Machine-learning estimates, not calculations

Cmcm NiB(110) on Pnma PtSi(101)
functional: estimated r2SCAN+rVV10
work of interfacial separation: 2.74 J m⁻²

NiSi2(110) covered by Ce(111)
functional: estimated r2SCAN+rVV10
remark: this method has passed no lab check, and failed one on pairs that react
work of separation (WoS): 3.02 J m⁻²

Y2C(0001)/CaMg2Bi2(0001) junction
functional: estimated r2SCAN+rVV10
remark: this method failed a lab check: work of separation
work of interfacial separation: 1.35 J m⁻²

MoB(112) covered by Zr(0001)
functional: estimated r2SCAN+rVV10
remark: this method has passed no lab check, and failed one on pairs that react
work of separation (WoS): 4.38 J m⁻²

tetragonal YSi2(001)/RuAl(100) junction
functional: estimated r2SCAN+rVV10
work of interfacial separation: 5.49 J m⁻²

Ru2B3(10-12)/InGaO3(0001) junction
functional: estimated r2SCAN+rVV10
remark: this method failed a lab check: work of separation
work of interfacial separation: 2.28 J m⁻²

YP(100)/SrGa4(112) junction
functional: estimated r2SCAN+rVV10
work of interfacial separation: 0.94 J m⁻²

Cr3C(010)/V2AlC(0001) junction
functional: estimated r2SCAN+rVV10
work of interfacial separation: 6.19 J m⁻²

Pnnm FeP2(101) on Fm-3m Na2Se(111)
functional: estimated r2SCAN+rVV10
work of interfacial separation: 0.41 J m⁻²

P-62m TaN(11-20) on I4/mmm K2UO4(001)
functional: estimated r2SCAN+rVV10
remark: this method failed a lab check: work of separation
work of interfacial separation: 0.46 J m⁻²

Im-3m V(100) on Fm-3m Pt(111)
functional: estimated r2SCAN+rVV10
work of interfacial separation: 5.63 J m⁻²

Cu2MgSiS4(010)/Cu2ZnSiS4(010) junction
functional: estimated r2SCAN+rVV10
work of interfacial separation: 0.85 J m⁻²

ZrN(100)/MgAg(100) junction
functional: estimated r2SCAN+rVV10
work of interfacial separation: 2.28 J m⁻²

PdCoO2(01-15)/cubic SrZrO3(100) junction
functional: estimated r2SCAN+rVV10
remark: this method failed a lab check: work of separation
work of interfacial separation: 1.61 J m⁻²

LaSn3(110)/ZnAl2S4(110) junction
functional: estimated r2SCAN+rVV10
remark: this method failed a lab check: work of separation
work of interfacial separation: 1.03 J m⁻²

P42/nmc Nb4O5(201) on R-3m RbLaO2(0001)
functional: estimated r2SCAN+rVV10
remark: this method failed a lab check: work of separation
work of interfacial separation: 0.34 J m⁻²